Estimates for ideal, clean interfaces

With estimated r2SCAN+rVV10, we obtain for rhombohedral CaPtF6(01-12) on tetragonal Ba2TiSi2O8(110) an ideal work of separation of 0.93 J/m2.
Calculations on antiperovskite Na3OCl(110) on perovskite YScO3(100) with estimated r2SCAN+rVV10 yield an ideal work of separation of 0.82 J/m2.
With estimated r2SCAN+rVV10, we obtain for P-421c Pd4S(100) on P63/m Nb3Te4(10-10) an ideal work of separation of 1.98 J/m2.
Calculations on anti-ThCr2Si2-type Gd2BiO2(001) on tetragonal Pd4Se(100) with estimated r2SCAN+rVV10 yield an ideal work of separation of 3.53 J/m2.
Calculations on hexagonal BaAg5(0001) on orthorhombic antiperovskite Sr3SiO(010) with estimated r2SCAN+rVV10 (remark: this method failed a lab check: work of separation) yield an ideal work of separation of 1.03 J/m2.
Calculations on I41/amd Mo2N(001) on Im-3m V(100) with estimated r2SCAN+rVV10 yield an ideal work of separation of 6.12 J/m2.
With estimated r2SCAN+rVV10, we obtain for rhombohedral InSe(0001) on orthorhombic Ba2ZnBi2(110) an ideal work of separation of 0.37 J/m2.
With estimated r2SCAN+rVV10, we obtain for P-43m Cu3NbSe4(100) on Pnma CaTiO3(010) an ideal work of separation of 1.01 J/m2.
With estimated r2SCAN+rVV10, we obtain for monoclinic Ta2Se3(10-1) on trigonal Ti6O(10-10) an ideal work of separation of 2.1 J/m2.
With estimated r2SCAN+rVV10, we obtain for Fd-3m TiW(100) [bcc (100)] on Fd-3m LaMg2(110) an ideal work of separation of 2.34 J/m2.
Calculations on orthorhombic Zr3AlN(010) on hexagonal InGaO3(0001) with estimated r2SCAN+rVV10 (remark: this method failed a lab check: work of separation) yield an ideal work of separation of 3.92 J/m2.
With estimated r2SCAN+rVV10, we obtain for orthorhombic BaTiO3(100) on trigonal MgAl2C2(0001) an ideal work of separation of 2.2 J/m2.
With estimated r2SCAN+rVV10, we obtain for tetragonal La2O2Te(102) on tetragonal LiOH(001) an ideal work of separation of 0.51 J/m2.
With estimated r2SCAN+rVV10, we obtain for Pm-3m Pd3Sn(111) on Pm-3m NdCd(111) an ideal work of separation of 2.95 J/m2.
With estimated r2SCAN+rVV10, we obtain for Pm-3m TbHg(110) on Pca21 ZrO2(210) (remark: this method failed a lab check: work of separation) an ideal work of separation of 1.92 J/m2.
With estimated r2SCAN+rVV10, we obtain for tetragonal WSi2(110) on tetragonal Mn2Au(001) an ideal work of separation of 3.34 J/m2.
With estimated r2SCAN+rVV10, we obtain for I4/mmm Pt2Si(101) on Pm-3m SrMg(100) an ideal work of separation of 2.78 J/m2.
Calculations on P6222 NbGe2(10-10) on Cmcm LaRh(010) with estimated r2SCAN+rVV10 yield an ideal work of separation of 2.61 J/m2.
Calculations on hexagonal YCu5(11-21) on bcc Ta(110) with estimated r2SCAN+rVV10 yield an ideal work of separation of 3.59 J/m2.
Calculations on monoclinic Pd5B2(100) on β-WP2(010) with estimated r2SCAN+rVV10 yield an ideal work of separation of 2.64 J/m2.
Calculations on rhombohedral InSe(0001) on cubic K2PdCl6(111) with estimated r2SCAN+rVV10 yield an ideal work of separation of 0.24 J/m2.
With estimated r2SCAN+rVV10, we obtain for a film of Ir(111) on IrSi(011) (remark: this method has passed no lab check, and failed one on pairs that react) an ideal work of separation of 3.77 J/m2.
Calculations on cubic SrZrO3(110) on cubic SrS(100) with estimated r2SCAN+rVV10 yield an ideal work of separation of 0.68 J/m2.
Calculations on Pm-3m CuAu3(111) on P63/mmc Hf(0001) with estimated r2SCAN+rVV10 yield an ideal work of separation of 3.98 J/m2.